# Properties predicted by machine learning

According to ML-r2SCAN+rVV10, BaNb2O6(021) [C2221] with a WN(10-10) [P-6m2] overlayer (remark: this method failed a lab check) has an interface separation energy of 0.92 J m⁻².
According to ML-r2SCAN+rVV10, P4/mmm MnGa(001) on Fddd Ag2SeO4(011) (remark: this method failed a lab check) has an interface separation energy of 3.03 J m⁻².
At the ML-r2SCAN+rVV10 level, Au(100) [Fm-3m] with a FeNi3(100) [Pm-3m] overlayer (remark: this method failed a lab check) shows an interface separation energy of 3.59 J m⁻².
According to ML-r2SCAN+rVV10, Ga2O3(0001) [R-3c] with a SrF2(110) [Fm-3m] overlayer (remark: this method failed a lab check) has an interface separation energy of 1.13 J m⁻².
At the ML-r2SCAN+rVV10 level, TiN(100) [Fm-3m] with a NdOBr(001) [P4/nmm] overlayer (remark: this method failed a lab check) shows an interface separation energy of 0.46 J m⁻².
At the ML-r2SCAN+rVV10 level, TaBO4(110) [I41/amd] with a Ti3B4(001) [Immm] overlayer (remark: this method failed a lab check) shows an interface separation energy of 2.24 J m⁻².
According to ML-r2SCAN+rVV10, CaSe(100) [Fm-3m] with a Ba3SiO5(112) [I4/mcm] overlayer (remark: this method failed a lab check) has an interface separation energy of 0.60 J m⁻².
According to ML-r2SCAN+rVV10, Zn2SnO4(100) [Imma] [spinel (110)] with an Ag2O3(010) [Fdd2] overlayer (remark: this method failed a lab check) has an interface separation energy of 1.86 J m⁻².
At the ML-r2SCAN+rVV10 level, KLaTe2(0001) [R-3m] with a NiAl(110) [Pm-3m] overlayer (remark: this method failed a lab check) shows an interface separation energy of 0.31 J m⁻².
According to ML-r2SCAN+rVV10, BaMg2As2(0001) [P-3m1] with a V3Sb(110) [Pm-3n] overlayer (remark: this method failed a lab check) has an interface separation energy of 2.58 J m⁻².
According to ML-r2SCAN+rVV10, ZrO2(101) [P42/nmc] with a Sr4P2O(110) [I4/mmm] overlayer (remark: this method failed a lab check) has an interface separation energy of 0.63 J m⁻².
According to ML-r2SCAN+rVV10, P-6m2 WC(10-10) on C2/m CoGe(001), fit 3 (remark: this method failed a lab check) has an interface separation energy of 4.14 J m⁻².
According to ML-r2SCAN+rVV10, Fm-3m Ag(110) on Pnma GeS(100), fit 2 (remark: this method failed a lab check) has an interface separation energy of 0.89 J m⁻².
According to ML-r2SCAN+rVV10, KAs(001) [P212121] with a KBr(100) [Fm-3m] overlayer (remark: this method failed a lab check) has an interface separation energy of 0.26 J m⁻².
At the ML-r2SCAN+rVV10 level, Ba2ZrO4(001) [I4/mmm] with a BaZrN2(001) [P4/nmm] overlayer (remark: this method failed a lab check) shows an interface separation energy of 1.41 J m⁻².
At the ML-r2SCAN+rVV10 level, NaH(100) [Fm-3m] with a La2O3(0001) [P-3m1] overlayer, coincidence cell 2 (remark: this method failed a lab check) shows an interface separation energy of 0.46 J m⁻².
At the ML-r2SCAN+rVV10 level, R-3m NaTlO2(10-14) on I41md TaP(001), fit 3 (remark: this method failed a lab check) shows an interface separation energy of 4.31 J m⁻².
According to ML-r2SCAN+rVV10, MnO2(101) [P42/mnm] with a Pt2B(10-10) [P63/mmc] overlayer (remark: this method failed a lab check) has an interface separation energy of 2.30 J m⁻².
At the ML-r2SCAN+rVV10 level, R-3c LaCuO3(01-12) on Fm-3m Au(111) (remark: this method failed a lab check) shows an interface separation energy of 1.79 J m⁻².
According to ML-r2SCAN+rVV10, CuBr(110) [F-43m] with a CdF2(110) [Fm-3m] overlayer (remark: this method failed a lab check) has an interface separation energy of 0.56 J m⁻².
According to ML-r2SCAN+rVV10, YB2(10-10) [P6/mmm] with a MgB4(100) [Pnma] overlayer, coincidence cell 4 (remark: this method failed a lab check) has an interface separation energy of 3.00 J m⁻².
According to ML-r2SCAN+rVV10, R-3 CaSnO3(0001) on Pnma Bi2S3(100) (remark: this method failed a lab check) has an interface separation energy of 0.38 J m⁻².
According to ML-r2SCAN+rVV10, Ag2GeO3(011) [P212121] with a Rh(110) [Fm-3m] overlayer (remark: this method failed a lab check) has an interface separation energy of 2.40 J m⁻².
According to ML-r2SCAN+rVV10, InGaO3(0001) [P63/mmc] with a V2AlC(0001) [P63/mmc] overlayer (remark: this method failed a lab check) has an interface separation energy of 3.47 J m⁻².